Estimated by a model fitted to DFT

At the surrogate r2SCAN+rVV10 level, Pm-3m LuPd(100) on C2/m NbTe2(10-1) shows a work of separation of 1.9 J/m².
According to surrogate r2SCAN+rVV10, MnO(100) (Fm-3m) with a VN(100) (Fm-3m) overlayer (remark: this method failed a lab check: work of separation) has a work of separation of 1.37 J/m².
According to surrogate r2SCAN+rVV10, TiO2(100) (P42/mnm) with a Mg(10-11) (P63/mmc) overlayer (remark: this method failed a lab check: work of separation) has a work of separation of 1.41 J/m².
At the surrogate r2SCAN+rVV10 level, R-3m NaN3(01-12) on P21 Te2O5(001) shows a work of separation of 0.45 J/m².
At the surrogate r2SCAN+rVV10 level, FeAs2(101) (Pnnm) with a LaCuO2(01-12) (R-3m) overlayer shows a work of separation of 0.94 J/m².
At the surrogate r2SCAN+rVV10 level, P21/c Pd7Se2(001) on Pm-3m LaPd3(100) shows a work of separation of 2.7 J/m².
According to surrogate r2SCAN+rVV10, I-4 Cu2ZnGeTe4(001) on Fd-3m ZnRh2O4(100) has a work of separation of 1.85 J/m².
According to surrogate r2SCAN+rVV10, Rb2Se(110) (Fm-3m) with a TbAs(100) (Fm-3m) overlayer (remark: this method failed a lab check: work of separation) has a work of separation of 0.56 J/m².
According to surrogate r2SCAN+rVV10, P-6m2 LiPd(0001) on P-3m1 MgBe2N2(10-11) (remark: this method failed a lab check: work of separation) has a work of separation of 1.1 J/m².
According to surrogate r2SCAN+rVV10, KO(111) (Cmce) with a TaB2(10-11) (P6/mmm) overlayer (remark: this method failed a lab check: work of separation) has a work of separation of 0.51 J/m².
According to surrogate r2SCAN+rVV10, ZrO2(111) (Fm-3m) with a MgI2(0001) (P-3m1) overlayer has a work of separation of 0.26 J/m².
According to surrogate r2SCAN+rVV10, NdCd(110) (Pm-3m) with a MnPt(001) (P4/mmm) overlayer has a work of separation of 2.64 J/m².